Estimates from a network trained on simulations:

Calculations on CsNi6Ge8 (P6/mmm, No. 191) with ML-DFT-r2SCAN yield a predicted band gap of 0.00 eV.

With ML-r²SCAN+rVV10, we obtain for As2TeS2 (C2/m, No. 12) a predicted band gap of 0.94 eV.

With ML-DFT-r2SCAN, we obtain for Y2CoNb (Fm-3m, No. 225) a predicted band gap of 0.00 eV.

With ML-DFT-r2SCAN, we obtain for Ta3Ag (P321) a predicted band gap of 0.00 eV.